Estimates, from a fitted model

For each compound: ML-estimated thermal conductivity [W/(m K)]; ML-estimated Debye temperature [K]
Ca2Bi3, 12.3 161
Sr4GdCo3O10, 2.00 385
Zr0.9Y0.1O1.926, 2.93 550
Zr1.12Ir0.98Si0.045Sb0.855, 6.4 285
BaGa1.6In0.4GeSe6, 0.58 208
GdYO3, 2.88 438
CsMg0.6Mn0.4Bi, 0.97 132
Yb2Ho2Lu2Si6O21, 4.34 479
Al0.33In0.67As, 6.3 276
CrSiS3 [No. 148], 2.83 346
Cs2In2Sn2SeS5, 0.51 162
Zn0.1Hg0.9Te, 0.94 141
Sc0.91Yb1.09Si2O7, 4.73 551
SZnBi [No. 216], 1.71 167
ZnAl1.95Cr0.05O4, 10.0 748
CaCdSiO4, 3.11 457
Cs3Nd4BiO9, 0.74 259
KLi2P [No. 59], 3.66 387
Ag2Zn3P4Se14, 0.95 196
Ni3Hf3O4, 8.7 382
K4HgI6, 0.412 103
Ge5MgSn9Tb2Zn24, 9.7 281
HgBi2Se4 [C2/m], 0.61 145
BGeF7, 3.03 258